HgZnSi2As4 (space group I-4) | ML-r²SCAN | electronic permittivity by r2SCAN 12.9
amorphous germanium-tellurium-selenium (24 at.% Ge, 17 at.% Te and 59 at.% Se) | ML-r2SCAN+rVV10 (remark: a learned potential made the glass) | Young's modulus 14.8 GPa